Estimated by a model fitted to DFT

| compound | functional | remark | result |
|---|---|---|---|
| Ag₂SiS₃ (101̄) covered by Zn (0001) | surrogate r2SCAN+rVV10 | this method failed a lab check: work of separation | interface separation energy 0.55 J/m^2 |
| Cu₂HgSiTe₄ (103) covered by SrS₂ (100) | surrogate r2SCAN+rVV10 | - | interface separation energy 0.69 J/m^2 |
| MgNb₂O₆ (100) covered by CuAl₂ (110) | surrogate r2SCAN+rVV10 | this method failed a lab check: work of separation | interface separation energy 1.21 J/m^2 |
| TbZn (111) covered by TiRu (100) | surrogate r2SCAN+rVV10 | - | interface separation energy 3.96 J/m^2 |
| NbSe₂ (0001) covered by Mo₃B₂ (201) | surrogate r2SCAN+rVV10 | - | interface separation energy 1.74 J/m^2 |
| SrCaSi (001) covered by V (100) | surrogate r2SCAN+rVV10 | this method failed a lab check: work of separation | interface separation energy 1.77 J/m^2 |
| Pd₂Si (101̄0) covered by 1T'-MoTe₂ (001) | surrogate r2SCAN+rVV10 | - | interface separation energy 1.38 J/m^2 |
| TaS₂ (0001) covered by TiC (100) | surrogate r2SCAN+rVV10 | - | interface separation energy 0.76 J/m^2 |
| Cc Cu2SiSe3(010) on Pn-3m Ag2O(110) | surrogate r2SCAN+rVV10 | - | interface separation energy 0.91 J/m^2 |
| Pt (100) covered by ScPt₃ (111) | surrogate r2SCAN+rVV10 | - | interface separation energy 4.21 J/m^2 |
| Pm-3n V3Si(100) on P4/mmm NbIr(101) | surrogate r2SCAN+rVV10 | - | interface separation energy 4.78 J/m^2 |
| TlBiTe₂ (0001) covered by hexagonal MoTe₂ (0001) | surrogate r2SCAN+rVV10 | - | interface separation energy 0.27 J/m^2 |
| rhombohedral MoS₂ (0001) covered by Cr₃C₂ (101) | surrogate r2SCAN+rVV10 | this method failed a lab check: work of separation | interface separation energy 1.12 J/m^2 |
| Au (100) covered by Nb₃Sn (110) | surrogate r2SCAN+rVV10 | - | interface separation energy 4.08 J/m^2 |
| interface between Al (111) and ZrSi₂ (001) (C49 type) | surrogate r2SCAN+rVV10 | this method has passed no lab check, and failed one on pairs that react | work of interfacial separation per unit area 2.15 J/m^2 |
| Y₂Ti₂O₇ (100) covered by TiC (100) | surrogate r2SCAN+rVV10 | this method failed a lab check: work of separation | interface separation energy 0.96 J/m^2 |
| BaMoO₄ (112) covered by hexagonal Co (101̄0) | surrogate r2SCAN+rVV10 | this method failed a lab check: work of separation | interface separation energy 0.9 J/m^2 |
| LaRh₂ (111) covered by Ta₂GaC (0001) | surrogate r2SCAN+rVV10 | - | interface separation energy 3.55 J/m^2 |
| VTc (110) covered by Ta₅Si₃ (110) | surrogate r2SCAN+rVV10 | - | interface separation energy 4.99 J/m^2 |
| SrZnO₂ (001) covered by BaPdS₂ (010) | surrogate r2SCAN+rVV10 | - | interface separation energy 1.21 J/m^2 |
| RuGa₂ (001) covered by AlB2-type YSi₂ (101̄0) | surrogate r2SCAN+rVV10 | this method failed a lab check: work of separation | interface separation energy 2.5 J/m^2 |
| Hf₃AlN (021) covered by ZrB₂ (0001) | surrogate r2SCAN+rVV10 | - | interface separation energy 6.51 J/m^2 |
| P6/mmm TiB2(0001) on P42/nmc ZrO2(101) | surrogate r2SCAN+rVV10 | this method failed a lab check: work of separation | interface separation energy 2.71 J/m^2 |
| Pm-3m VRh3(100) on P21/m HfS3(001) | surrogate r2SCAN+rVV10 | this method failed a lab check: work of separation | interface separation energy 2.38 J/m^2 |
| Cr₂AlC (101̄0) covered by Zr₃Te (101) | surrogate r2SCAN+rVV10 | - | interface separation energy 2.34 J/m^2 |
| NaLuS₂ (101̄4) covered by CuSe₂ (101) | surrogate r2SCAN+rVV10 | this method failed a lab check: work of separation | interface separation energy 0.42 J/m^2 |
| LaLuO₃ (100) covered by AgInS₂ (110) | surrogate r2SCAN+rVV10 | - | interface separation energy 1.15 J/m^2 |
| BaGeO₃ (001) covered by Zr₃Al₃C₅ (0001) | surrogate r2SCAN+rVV10 | this method failed a lab check: work of separation | interface separation energy 1.37 J/m^2 |
| YAg (110) covered by Ag (111) | surrogate r2SCAN+rVV10 | - | interface separation energy 2.27 J/m^2 |
| SrS (100) covered by YbIn (110) | surrogate r2SCAN+rVV10 | this method failed a lab check: work of separation | interface separation energy 0.79 J/m^2 |
| BaSnO₃ (110) covered by Na (111) | surrogate r2SCAN+rVV10 | this method failed a lab check: work of separation | interface separation energy 1.44 J/m^2 |
| YGe₃ (021) covered by VTc (110) | surrogate r2SCAN+rVV10 | - | interface separation energy 3.27 J/m^2 |